# Learned estimates of DFT results

PbGe2Al4 (space group #63), vacancy-mediated Pb self-diffusion, ion charge: 2, path: the easiest / ML-HSE06 on a learned potential's paths / activation energy for migration: 1.23 eV
S4O12 (space group #114), vacancy-mediated O self-diffusion, ion charge: 3, path: the easiest / ML-HSE06 on a learned potential's paths / activation energy for migration: 0.49 eV
LaPt5Al2 (space group #139), Pt_i diffusion, path: the easiest / ML-r²SCAN on a learned potential's paths / activation energy for migration: 0.66 eV
Pd3Cu4 (space group C2/m), Pd migration by the vacancy mechanism, path: the easiest / ML-r²SCAN on a learned potential's paths / activation energy for migration: 1.01 eV
Ca5(GdO3)3F (space group #8), vacancy-mediated Ca self-diffusion, ion charge: 2, path: the easiest / ML-r²SCAN on a learned potential's paths / activation energy for migration: 1.07 eV
BaLaO3 (space group R-3), Ba migration by the vacancy mechanism, charge: 2, path: the easiest / ML-HSE06 on a learned potential's paths / activation energy for migration: 1.18 eV
GaAl3P4 (space group P-4c2), Al migration by the interstitial mechanism, charge: 3, path: the easiest / ML-r²SCAN on a learned potential's paths / activation energy for migration: 1.32 eV
Cs8SbNb7O24 (space group R3), Cs migration by the interstitial mechanism, charge: 1, path: the easiest / ML-r²SCAN on a learned potential's paths / activation energy for migration: 0.46 eV